Machine-learning estimates for possibly hypothetical materials

Within ML-r²SCAN, orthorhombic CuNi2Zr3 in Cmmm is found to have a bare plasma frequency ω_pl of 4.28 eV. Within ML-HSE06 on a learned potential's paths, Cu migration by the interstitial mechanism in BaCuScSe3 in Cmcm (charge: 1, path: the easiest) is found to have an E_m of 0.55 eV. A C_{P} center in orthorhombic Ca3P4 in Fdd2 (in the growth that favours it most) was studied in ML-r²SCAN+rVV10 with HSE06 band edges (remark: further charges may be stable), where its E_form (E_F at midgap) equals 2.67 eV. Within ML-r²SCAN, orthorhombic AuLa4Ni3 in Pmm2 is found to have an electron-phonon resistivity at 300 K of 45.2 μΩ-cm. Within ML-r²SCAN, Ni4B3 on GaN(0001) is found to have an interfacial energy of 1.76 J m-2. Within ML-r²SCAN, the (100) surface of tetragonal Hf5PdSb2 in I4/mcm is found to have a DFT-r2SCAN adsorption energy of atomic hydrogen of -1.23 eV. the a-SiO2/a-HfO2 interface with Ga–In oxide interlayer (cation ratio 50:50) was studied in ML-r²SCAN (remark: a learned potential made the glass; this method failed a lab check; the HfO2 is largely crystalline), where its ΔV_T equals -0.037 V. amorphous GaSiSbSe (atomic ratio Ga:Si:Sb:Se = 8:9:19:64) was studied in ML-r²SCAN+D3 (remark: a learned potential made the glass), where its predicted band gap E_g excluding band-tail states equals 1.72 eV. Ru3Si on amorphous ZrO2 was studied in ML-r²SCAN (remark: a learned potential made the glass; this method failed a lab check), where its effective work function of the metal on the dielectric equals 4.42 eV. Within ML-r²SCAN+rVV10, a neutral O vacancy in Sc2O3 in Pnma (O-rich) is found to have an E_form of 5.82 eV. Within ML-HSE, tetragonal H18HgRu3Sr5 in I-4m2 is found to have a predicted energy band gap of 3.07 eV. R-3m Bi(0001) on P42/mnm MgF2(100) was studied in ML-r²SCAN+rVV10 (remark: this method failed a lab check), where its work of separation (WoS) equals 0.20 J m-2.